- P42/nmc zirconia(100)/P42/mnm tin dioxide (110): ML-r²SCAN+rVV10 (remark: this method failed a lab check) ideal work of separation (W_sep) 1.66 J/m²
- monoclinic barium tungsten oxide (Ba3W2O9) (Cm): ML-r²SCAN+U ion-clamped dielectric constant 4.14
- tetragonal Mg-Pd-Zn compound MgPd9Zn2 (P4/mmm): ML-DFT (r2SCAN) Drude plasma energy ħΩ_p 5.10 eV
- orthorhombic Sc-Pt-Al compound Sc6PtAl5 (Cmmm): ML-DFT (r2SCAN) heat of formation -0.61 eV/atom
- MgGa2SiAs4 (I-42m), carriers: electrons: ML-HSE06 with spin-orbit coupling where it matters, over all directions effective mass of electrons 0.131 m₀
- amorphous Sb58As9Te33: ML-r²SCAN+rVV10 (remark: a learned potential made the glass) mass per unit volume 6.00 g/cm^3
- monoclinic potassium gallium tungsten oxide (KGaW2O8) (P2/c): ML-DFT (r2SCAN) static k value 12.8
- tetragonal YbAl3Fe3Se6O21 (P4mm): ML-r²SCAN+U and HSE06 ion-clamped dielectric constant 3.47
- triclinic silver cadmium indium sulfide (AgCd3InS5) (P1): ML-r²SCAN+rVV10 and PBEsol+U ion-clamped dielectric constant 6.48
- hexagonal hafnium titanium bismuth arsenide (HfTiBiAs) (P-6m2), (11-20) surface plane: ML-r²SCAN+rVV10 electron work function 4.11 eV
- gallium(010)/hafnium germanate (001) (scheelite structure): ML-r²SCAN+rVV10 (remark: this method failed a lab check) separation work 0.75 J/m²
- YSc2Cu6 (Cmcm), (101) surface: ML-DFT (r2SCAN) electron work function 3.61 eV
- Mg3PN (Cmcm), neutral N vacancy, N-rich: ML-DFT (r2SCAN) E_f 3.94 eV
- 1L-MoSi2N4 contacted by niobium carbide (100): ML-r²SCAN+rVV10 with HSE06 band edges (remark: this method failed a lab check) n-type barrier height 0.05 eV
- monoclinic Bi2InSe4Cl (C2/m): ML-r²SCAN+rVV10 effective mass of electrons 0.31 m₀
- amorphous Zr47Ge29Ta24 oxide: ML-r²SCAN with HSE06's shift (remark: a learned potential made the glass; this method failed a lab check) predicted Tauc gap energy E_T 5.02 eV
- orthorhombic chromium indium oxide (Cr2InO5) (Cmcm), (010) surface plane: ML-DFT (r2SCAN) surface energy per unit area 0.99 J/m²
- Pt2HfAl (Fm-3m), (111) surface: ML-RPBE DFT (RPBE) adsorption energy for H* -0.16 eV
- Si23K7.4B7Li1.6O61 glass: ML-r²SCAN+rVV10 (remark: a learned potential made the glass) energy of formation ΔE_f -2.80 eV/atom
- hexagonal Ca-La-Sn compound CaLa5Sn3 (P63/mcm): ML-DFT (r2SCAN) G-modulus 26.0 GPa
- amorphous Ga0.6Hf0.4O1.46N0.16/4H-SiC insulator-semiconductor interface: ML-r²SCAN with hybrid band edges (remark: a learned potential made the glass; this method failed a lab check) conduction band offset E_c(Ga0.6Hf0.4O1.46N0.16) − E_c(4H-SiC) -0.10 eV
- tetragonal copper(I) sulfide (P43212), hafnium substituting for copper: ML-DD-RSH-CAM (remark: further charges may be stable) (+/0) donor level above the valence band 1.63 eV
- Cm AlGa3N4(010) [wurtzite (11-20)] on a Pnna bismuth niobate (010) substrate: ML-r²SCAN+rVV10 with HSE06 band edges valence band offset E_v(AlGa3N4) − E_v(BiNbO4) 1.50 eV
- trigonal Mg2TeI2 (P-3c1): ML-r²SCAN+rVV10 predicted band gap 2.51 eV